Q: What does ML-r2SCAN+rVV10 give for the rubidium cerium actinium sulfide Rb3Ce2AcS6 in No. 12?
A: The mean lattice thermal conductivity with one isotope of each element at 300 K by the Boltzmann equation in r2SCAN is 2.66 W/(m K).

Q: What does ML-DFT (r2SCAN) give for RbNb2SiS10 in No. 4 (for T = 300 K)?
A: The isotopically pure lattice thermal conductivity is 0.72 W/(m K).

Task: estimate the ML-DFT (r2SCAN) result for La2YIr9O18 in P1 (at 300 K).
Answer: isotopically pure lattice thermal conductivity 6.9 W/(m K)

Task: estimate the ML-DFT (r2SCAN) result for BeSiSb6O12 in No. 2 (for T = 300 K).
Answer: isotopically pure lattice thermal conductivity 1.12 W/(m K)

Task: estimate the ML-DFT (r2SCAN) result for the strontium yttrium tantalum oxide Sr2YTaO6 in No. 14 (for T = 300 K).
Answer: isotopically pure lattice thermal conductivity 3.10 W/(m K)

Q: What does ML-DFT (r2SCAN) give for the lithium chromium sulfide LiCrS2 in No. 186?
A: The mean lattice thermal conductivity with one isotope of each element at 300 K by the Boltzmann equation in r2SCAN is 10.6 W/(m K).

Q: What does ML-r2SCAN+rVV10 give for Cd2TeSe in No. 160 (for T = 300 K)?
A: The isotopically pure lattice thermal conductivity is 3.6 W/(m K).

Task: estimate the ML-DFT (r2SCAN) result for the lanthanum vanadium gallium sulfide La3V8Ga5S20 in No. 44.
Answer: mean lattice thermal conductivity with one isotope of each element at 300 K by the Boltzmann equation in r2SCAN 3.4 W/(m K)